Surrogate-model predictions for possibly hypothetical materials:

- ZnTe/CdS₁₋ₓTeₓ (x = 0.125) heterostructure grown on In₀.₆₂₅Al₀.₃₇₅As(001): ML-HSE06 + SOC (remark: this method failed a lab check) hole barrier from the first layer into the second 1.03 eV
- In2Cu6W7Se14S8 (P-6), temperature: 300: ML-r²SCAN+rVV10 mean lattice thermal conductivity with one isotope of each element at 300 K by the Boltzmann equation in r2SCAN 8.1 W/(m K)
- amorphous 58.2HfO₂·24.1Lu₂O₃·17.7Ta₂O₅: ML-r²SCAN with HSE06's shift (remark: a learned potential made the glass; this method failed a lab check) estimated Tauc gap 5.02 eV
- a-Ho₀.₇Al₀.₃O₁.₅/1L WSe₂ insulator-semiconductor interface: ML-r²SCAN with hybrid band edges (remark: a learned potential made the glass; this method failed a lab check; 4f levels left out) electron barrier 2.50 eV
- AlAs₁₋ₓPₓ (x = 0.6875)/GaP heterostructure grown on AlAs₀.₁₂₅P₀.₈₇₅(110): ML-HSE06 + SOC (remark: this method failed a lab check) electron barrier from the first layer into the second 0.53 eV
- amorphous Zn53In32Si15 oxide: ML-r²SCAN+rVV10 (remark: a learned potential made the glass) formation energy -1.90 eV/atom
- SiO₂/HfO₂ (amorphous, oxide dipole layer with V/Nb = 75/25): ML-r²SCAN (remark: a learned potential made the glass; this method failed a lab check; the HfO2 is largely crystalline) threshold shift -0.245 V
- InCu2Zn (Fm-3m): ML-r²SCAN, quasi-harmonic to first order mean linear thermal expansion at 300 K by r2SCAN 23.7 10⁻⁶/K
- K4Be7ZnF20 (R-3m): ML-r²SCAN electronic permittivity 1.86
- crystalline ZrRh in contact with a-HfO₂: ML-r²SCAN (remark: a learned potential made the glass; this method failed a lab check) effective work function 3.72 eV
- Hg₂S₄Sn (I-4): ML-r²SCAN and r²SCAN+rVV10 static dielectric constant 15.4
- AsSbSnZn (Cc), H interstitial (Hᵢ): ML-HSE06 (remark: further charges may be stable) transition level above valence band (+1/0) 0.48 eV
- CsCa2SbTe4 (Cmmm), neutral Te vacancy, Te-rich: ML-r²SCAN+rVV10 formation energy 2.35 eV
- Co₃Fe₉Zr₄ (P3m1): ML-r²SCAN+rVV10 formation energy -0.15 eV per atom
- Co₂GaHf₂Sn (P-4m2): ML-r²SCAN bulk modulus 139 GPa
- PbPdCl6 (R-3): ML-r²SCAN+U and HSE06 electronic permittivity 5.15